Surrogate-model predictions

Q: What does surrogate r2SCAN+rVV10 give for NbGe$_2$(10$\bar{1}$0) on BaSnO$_3$(100) (remark: this method failed a lab check: work of separation)?
A: The work of separation is 2.2 J/m².

Q: What does surrogate r2SCAN+rVV10 give for K(110) on ε-GaSe(0001) (remark: this method failed a lab check: work of separation)?
A: The work of separation is 0.5 J/m².

Q: What does surrogate r2SCAN+rVV10 give for V$_2$MoO$_8$(010) on NdNbO$_4$(010)?
A: The work of separation is 1.4 J/m².

Task: estimate the surrogate r2SCAN+rVV10 result for tetragonal GeO$_2$(110) on CsAgO(110).
Answer: work of separation 0.6 J/m²

Task: estimate the surrogate r2SCAN+rVV10 result for Al(110) on MoP$_2$(111).
Answer: work of separation 2.1 J/m²

Task: estimate the surrogate r2SCAN+rVV10 result for RhSi(110) on GeF$_2$(011) (remark: this method failed a lab check: work of separation).
Answer: work of separation 0.5 J/m²

Q: What does surrogate r2SCAN+rVV10 give for P6/mmm ZrB2(0001) on Fm-3m Pb(111)?
A: The work of separation is 2.5 J/m².

Task: estimate the surrogate r2SCAN+rVV10 result for Ta$_2$Te$_3$(20$\bar{1}$) on Ta$_2$N(10$\bar{1}$0).
Answer: work of separation 1.5 J/m²